Rough figures, taken from calculations and perturbed at random

compound & case & method & trap depth E$_c$ − E$_t$ (2+/-) [eV] \\
\hline
m-ZrO$_2$ & nearest-neighbor Hf$_{Zr}$–N$_{O}$ pair & approximate DFT-HSE06 & 3.22 \\